Machine-learning estimates, not calculations

ML-estimated DFT-HSE06 gives In on Zr's site next to S on O's site in monoclinic ZrO2 [P21/c] (remark: shallow levels aren't counted) a transition level above valence band (+3/+1) of 1.7 eV.
estimated DFT-HSE06 predicts that B on Hf's site next to Si on Hf's site in monoclinic HfO2 [P21/c] (remark: shallow levels aren't counted) has a transition level above valence band (+3/+2) of 0.09 eV.
ML-estimated DFT-HSE06 predicts that the Be–S complex (Be_Si–S_O) in α-quartz SiO2 has a binding energy (positive if they attract) (Be_Si(0) + S_O(+1) → Be_Si–S_O(+1)) of 5.01 eV.